# Estimates from a network trained on simulations

crystal, symmetry, system, functional, remark, result
amorphous 68.4ZrO2–31.6Bi2O3 (mol%), -, -, ML-r²SCAN with HSE06's shift, a learned potential made the glass; this method failed a lab check, estimated Tauc optical gap 3.61 eV
Hf2ZrO6, I4_1/amd, Ru at the Hf position, ML-HSE06, further charges may be stable, charge-state transition level (-/0) referenced to the VBM 2.75 eV
Al6Te2Se3S4, P-4m2, "Al and Te on each other's sites, charge: 0", ML-r²SCAN+rVV10, -, antisite pair formation energy (nearby sites) 4.61 eV
AuRe3Se4, P-1, -, ML-r2SCAN, -, elastic shear modulus 23.6 GPa